Output of a DFT surrogate for known or invented materials:

We ran ML-r2SCAN on ScAg on top of AlGaAs2 (110) and found that its interfacial energy γ is -0.72 J/m^2.